formula	symmetry	system	method	remark	result
CdSnSbP	Cc	Sr on Sn's site	an ML model of the study of a defect (r2SCAN+rVV10, against HSE06's band edges)	further charges may be stable	defect formation energy E<sub>f</sub> (E<sub>F</sub> at midgap, most favorable chemical potentials) 2.6 eV
Ga<sub>2</sub>O<sub>3</sub>	Pbcn	Sb<sub>O</sub> center, in the growth that favours it most	ML-r2SCAN with HSE06 band edges	further charges may be stable	formation energy with the Fermi level at midgap 4.8 eV
CdSiP<sub>2</sub>	I-42d	H<sub>i</sub> center, in the growth that favours it most	ML-r2SCAN with HSE06 band edges	further charges may be stable	formation energy with the Fermi level at midgap 1.5 eV
Te2Se	P63mc	O on Se's site, in the growth that favours it most	ML-r2SCAN+rVV10 with HSE06 band edges	further charges may be stable	formation energy with the Fermi level at midgap 0.9 eV
Bi<sub>2</sub>O<sub>3</sub>	C2/m	Bi<sub>O</sub> center, in the growth that favours it most	ML-r2SCAN+rVV10 with HSE06 band edges	further charges may be stable	formation energy with the Fermi level at midgap 1.9 eV
Al<sub>2</sub>InP<sub>3</sub>	Cc	Au<sub>In</sub> center	an ML model of the study of a defect (r2SCAN, against HSE06's band edges)	further charges may be stable	defect formation energy E<sub>f</sub> (E<sub>F</sub> at midgap, most favorable chemical potentials) 1.9 eV
YCsO<sub>2</sub>	P6<sub>3</sub>/mmc	Sr<sub>Cs</sub> center, in the growth that favours it most	ML-r2SCAN+rVV10 with HSE06 band edges	further charges may be stable	formation energy with the Fermi level at midgap 0.3 eV
La4C7	P21/c	C vacancy, in the growth that favours it most	ML-r2SCAN with HSE06 band edges	further charges may be stable	formation energy with the Fermi level at midgap -0.2 eV